# Values estimated by a neural network for known or invented materials (not simulated directly)

[ML-r²SCAN+rVV10] monoclinic N18H20O8P2Sr (C2): hydrostatic bulk modulus = 36 GPa